None of the values below was calculated or measured; each is a machine-learned estimate of what the named method would yield. Some random noise has been added.

Entry for the Ni (111)/N-terminated Ta$_2$N ($\bar{1}$2$\bar{1}$1) interface after the addition of S at an areal density of 3.9 nm^-2 (remark: this method has passed no lab check, and failed one on pairs that react): estimated r2SCAN+rVV10 separation energy per unit area (after relaxation, impurity kept on the side that minimizes the energy) = about 2.2 J/m2.
Here the separation energy per unit area (after relaxation, impurity kept on the side that minimizes the energy) for the interface between TiN (001) and OsO$_2$ (110) containing B at a coverage of 0.40 ML (remark: not checked against measurements) is given by estimated r2SCAN as about 1.3 J/m2.
For reference, the estimated r2SCAN+rVV10 relaxed work of separation (impurity left on the energetically preferred surface) for the Au (001)/Si-terminated CoSi (111) interface after the addition of H at 0.81 monolayer coverage (remark: this method has passed no lab check, and failed one on pairs that react) is 1.5 J/m2.
For the work of separation (relaxed separated slabs minus the joined interface, per unit area, with the impurity on its preferred side) for the Ba (110)/VC (110) junction incorporating 12.8 P atoms per square nanometre (remark: not checked against measurements), the estimated r2SCAN value is 0.7 J/m2.
For the relaxed work of separation for NiAl (110)/MoSi$_2$ (001) with S at an areal density of 3.3 nm^-2 between film and substrate (remark: this method has passed no lab check, and failed one on pairs that react), the estimated r2SCAN+rVV10 value is 1.6 J/m2.
Using estimated r2SCAN, we find that the interfacial work of separation for Nb (110) in contact with V$_2$C (111) across an interface containing 1.2e15 atoms/cm² of Mn (remark: not checked against measurements) is 4.9 J/m2.
